Estimates, from a fitted model

Columns: ML-estimated mean atomic volume [Å^3]; ML-estimated Debye characteristic temperature [K]
Ho5Rh2S12 = 19.43 305
Rb2CrAgC6N6 = 18.53 230
Ag4Cu7Al0.24V5.76O24 = 11.93 364
Cu3Nb6Fe4O24 = 11.70 459
CsLiSeO4 (Pnma, orthorhombic) = 17.84 239
AgPb4BrO4 = 21.8 143
Ta0.1Nb0.9B2 = 8.98 809
B0.25Fe0.75InF6 (R-3, rhombohedral) = 13.74 317